1. t-lithium iron(III) oxide (#33): ML-r2SCAN+rVV10 mean lattice thermal conductivity with one isotope of each element at 300 K by the Boltzmann equation in r2SCAN 20 W/(m K)
2. amorphous Ge24Ga13Si34Te29: ML-r2SCAN+rVV10 (remark: a learned potential made the glass) formation energy 0.1 eV/atom
3. tetragonal YTa₂Nb₂Ni₁₄Te (001) (#119): ML-RPBE adsorption energy of S by RPBE -0.2 eV
4. triclinic Cs₃SrBiZrO₃ (#2): ML-r2SCAN bulk modulus 18 GPa
5. rhombohedral Ca₃BN₂I₃ (#155): ML-r2SCAN+rVV10 shear modulus 15 GPa
6. Nb3Cr2Te (Cmmm): ML-r2SCAN shear modulus 54 GPa
7. AgMgGaTe3 (Cm), neutral Ag vacancy, Ag-rich: ML-r2SCAN formation energy 0.4 eV
8. orthorhombic vanadium(V) oxide (V₂O₅) (#43): ML-HSE06 estimated band gap 4.1 eV
9. tetragonal CsBaPuO₄ (#107): ML-r2SCAN mean lattice thermal conductivity with one isotope of each element at 300 K by the Boltzmann equation in r2SCAN 2.3 W/(m K)
10. triclinic Ag₃Ga₂Sn₂ (#2), neutral V(Ag) center, Ag-rich conditions: ML-r2SCAN formation energy 0.3 eV
11. monoclinic C₁₃H₇F₄N (201̄) (#4), from the bulk band edges: ML-HSE06 ionization potential 6.6 eV
12. PbTiO₃/NaTa₀.₂₅Sb₀.₇₅O₃ heterojunction grown on KTaO₃(001): an ML model of a dielectric-dependent hybrid + SOC (remark: this method failed a lab check) hole barrier from the first layer into the second 1.7 eV
13. rhombohedral Sb₂Te₃(0001) on tetragonal Dy₂O₂Te(103): ML-r2SCAN+rVV10 (remark: this method failed a lab check) work of separation 0.4 J/m²
14. Y₂Mo₄Al₃C₃ i-MAX phase: ML-r2SCAN resistivity at 300 K 107 μΩ cm
15. tetragonal Pd₁₂In₃Ge (#123): ML-r2SCAN estimated band gap 0.0 eV
16. cubic LuUOs₄ (210) (#216): ML-r2SCAN surface energy 2.5 J/m2
17. monoclinic W₃O₈Cl₂ (#15): ML-r2SCANh estimated band gap 3.1 eV
18. glassy SiScAlLaOxNy (Si:Sc:Al:La = 60:16:14:10, O:N = 79:21): ML-r2SCAN (remark: a learned potential made the glass) formation energy -2.7 eV/atom
19. tetragonal Ga₆Hg₁₄Sb₆Te₇Se₇ (#122): ML-r2SCAN formation energy -0.3 eV/atom
20. orthorhombic KFeCoO₃ (#63): ML-r2SCAN+U hole mass 2.5 m_e
21. orthorhombic RhNb₃₈O₃₉ (001) (#47): ML-RPBE adsorption energy of O by RPBE -1.1 eV
22. amorphous As72Ti28 oxide: ML-r2SCAN (remark: a learned potential made the glass) formation energy -2.1 eV/atom
23. In0.8125Al0.1875P0.8125Sb0.1875/In0.625Al0.375As on GaAs(001): ML-HSE06 + SOC (remark: this method failed a lab check) hole barrier from the first layer into the second 0.1 eV
24. triclinic BaAlF₆ (#2), neutral V(Ba) center, Ba-rich conditions: ML-r2SCAN formation energy 14.8 eV